Formula  Space group  Theory  Remark  Result
Sc3Zr  Pnma  ML-DFT (r2SCAN)  -  ω$_{p}$ 1.64 eV
MgGa$_{2}$ deposited on AlP(001)  -  ML-r²SCAN with HSE06 band edges  this method failed a lab check  n-type Schottky barrier height 0.50 eV
cubic Ca$_{2}$Pd$_{6}$P  Fm$\bar{3}$m, No. 225  ML-DFT (r2SCAN)  -  estimated VBM–CBM gap 0.00 eV
amorphous La46Si33Al21 oxide  -  ML-DFT (r2SCAN)  a learned potential made the glass  estimated bandgap with tail states 4.43 eV